Output of a DFT surrogate for possibly hypothetical materials.

When the (001) surface of HfSi2Zn (Pmmn) is calculated with an ML model of the study of adsorption in HSE06+D4 (starting from r2SCAN's structures), the ΔE_ads(CO) at the HSE06-D4 level is -0.99 eV. When the (0001) surface of Mg2Re3Ge (magnesium rhenium germanide) (R-3m) is calculated with ML-RPBE, the E_ads(H) from RPBE is -0.49 eV. When the (10-10) surface of CdLa3BS7 (P63) is calculated with an ML model of the study of adsorption in HSE06 (starting from r2SCAN's structures), the adsorption energy E_ads of H at the HSE06 level is 0.62 eV. When the (110) surface of Sr2ZrO4 (strontium zirconium oxide) (Pbam) is calculated with ML-RPBE, the E_ads(N) from RPBE is 2.02 eV. When the (001) surface of intermetallic WZn (P4/nmm) is calculated with an ML model of the study of adsorption in HSE06 (starting from r2SCAN's structures), the adsorption energy E_ads of H at the HSE06 level is -0.14 eV. We ran ML-r2SCAN meta-GGA on the (110) surface of KLiCd3O4 (potassium lithium cadmium oxide) (Cm) and found that its E_ads(Cl) from r2SCAN is -0.48 eV. We ran ML-RPBE on the (211) surface of TaNb2V2Bi3 (I41/a) and found that its E_ads(H) from RPBE is -0.46 eV. We ran ML-BEEF-vdW, on RPBE's structures on the (0001) surface of Zr5Ga25Ir3Au2 (P3m1) and found that its BEEF-vdW adsorption energy of OOH is 3.33 eV. When the (100) surface of AgTe5 (silver telluride) (Cmcm) is calculated with ML-RPBE, the energy of adsorption of OOH (GGA-RPBE) is 4.56 eV. When the (10-12) surface of Li4FeCoN2 (lithium iron cobalt nitride) (P-3m1) is calculated with ML-RPBE, the E_ads(N) from RPBE is 0.21 eV. We ran ML-RPBE on the (110) surface of La2MgSn (Fm-3m) and found that its E_ads(N) from RPBE is -1.88 eV. We ran an ML model of the study of adsorption in HSE06+D4 (starting from r2SCAN's structures) on the (100) surface of La3GaN (lanthanum gallium nitride) (Pm-3m) and found that its ΔE_ads(OH) at the HSE06-D4 level is -2.46 eV.